Within ML-r²SCAN, AgGaSe₂ (No. 122) is found to have an average linear thermal expansion coefficient at 300 K of 6.8 ×10⁻⁶ K⁻¹.

Within ML-r²SCAN, V3Sb2PO15 (P-1) is found to have an average linear thermal expansion coefficient at 300 K of 8.5 ×10⁻⁶ K⁻¹.

Within ML-r²SCAN, Nb2Si6Ni3Mo2 (I-4) is found to have an average linear thermal expansion coefficient at 300 K of 7.5 ×10⁻⁶ K⁻¹.

KRaO3 (Pm-3m) was studied in ML-r2SCAN, quasi-harmonic to first order, where its direction-averaged linear expansion coefficient αL(300 K) computed with the r2SCAN functional equals 26.1 ×10⁻⁶ K⁻¹.

Ba₉Sc₄Ti₄Ge₃O₂₉ (No. 11) was studied in ML-r²SCAN, where its average linear thermal expansion coefficient at 300 K equals 9.3 ×10⁻⁶ K⁻¹.

Within ML-r2SCAN, quasi-harmonic to first order, Sr₅Lu₄Ga₂O₁₄ (No. 1) is found to have a direction-averaged linear expansion coefficient αL(300 K) computed with the r2SCAN functional of 8.8 ×10⁻⁶ K⁻¹.

Within ML-r²SCAN, ordered ZnSe₀.₂₅S₀.₇₅ (No. 215) is found to have an average linear thermal expansion coefficient at 300 K of 7.5 ×10⁻⁶ K⁻¹.

Within ML-r²SCAN, PuZrO₄ (No. 115) is found to have an average linear thermal expansion coefficient at 300 K of 9.0 ×10⁻⁶ K⁻¹.

Within ML-r2SCAN+rVV10, Er₆Ge₂SeS₁₀ (No. 6) is found to have an average linear thermal expansion coefficient at 300 K of 10.6 ×10⁻⁶ K⁻¹.

L12 Ni₃Au was studied in ML-r2SCAN, quasi-harmonic to first order, where its direction-averaged linear expansion coefficient αL(300 K) computed with the r2SCAN functional equals 13.3 ×10⁻⁶ K⁻¹.

Within ML-r2SCAN, quasi-harmonic to first order, Ca7BeSn16 (P63/mmc) is found to have a direction-averaged linear expansion coefficient αL(300 K) computed with the r2SCAN functional of 18.3 ×10⁻⁶ K⁻¹.

Within ML-r2SCAN, quasi-harmonic to first order, CuAgAu₆ (No. 123) is found to have a direction-averaged linear expansion coefficient αL(300 K) computed with the r2SCAN functional of 18.2 ×10⁻⁶ K⁻¹.

Within ML-r2SCAN, quasi-harmonic to first order, HgAl2S4 (Imma) is found to have a direction-averaged linear expansion coefficient αL(300 K) computed with the r2SCAN functional of 7.3 ×10⁻⁶ K⁻¹.

Within ML-r2SCAN, quasi-harmonic to first order, HfAlC (No. 186) is found to have a direction-averaged linear expansion coefficient αL(300 K) computed with the r2SCAN functional of 6.7 ×10⁻⁶ K⁻¹.

Ca₃Cr₂W₃N₃ (No. 119) was studied in ML-r²SCAN, where its average linear thermal expansion coefficient at 300 K equals 7.2 ×10⁻⁶ K⁻¹.

MgAl2S4 (Fd-3m) was studied in ML-r2SCAN, quasi-harmonic to first order, where its direction-averaged linear expansion coefficient αL(300 K) computed with the r2SCAN functional equals 7.7 ×10⁻⁶ K⁻¹.

Within ML-r²SCAN, ZnTe2 (Pna21) is found to have an average linear thermal expansion coefficient at 300 K of 11.4 ×10⁻⁶ K⁻¹.

HfTaB2N (R3m) was studied in ML-r2SCAN, quasi-harmonic to first order, where its direction-averaged linear expansion coefficient αL(300 K) computed with the r2SCAN functional equals 5.2 ×10⁻⁶ K⁻¹.

Mg₂OTe (No. 156) was studied in ML-r²SCAN, where its average linear thermal expansion coefficient at 300 K equals 9.2 ×10⁻⁶ K⁻¹.

SLiO₃ (No. 63) was studied in ML-r2SCAN+U, where its average linear thermal expansion coefficient at 300 K equals 23.6 ×10⁻⁶ K⁻¹.

Within ML-r²SCAN, Ba₃V₂O₈ (No. 64) is found to have an average linear thermal expansion coefficient at 300 K of 14.0 ×10⁻⁶ K⁻¹.

Within ML-r2SCAN+rVV10, quasi-harmonic to first order, Nb₃ScS₃ (No. 176) is found to have a direction-averaged linear expansion coefficient αL(300 K) computed with the r2SCAN functional of 8.3 ×10⁻⁶ K⁻¹.

Within ML-r2SCAN, quasi-harmonic to first order, RhPt₃Hg₅ (No. 107) is found to have a direction-averaged linear expansion coefficient αL(300 K) computed with the r2SCAN functional of 15.2 ×10⁻⁶ K⁻¹.

C₄H₁₂CuN₂O₆ (No. 15) was studied in ML-r²SCAN, where its average linear thermal expansion coefficient at 300 K equals 19.2 ×10⁻⁶ K⁻¹.